Machine-learning estimates, not calculations

PrH2(110) (Fm-3m)/YH2(111) (Fm-3m) by ML-r²SCAN+rVV10 -> ideal work of separation 0.92 J m⁻²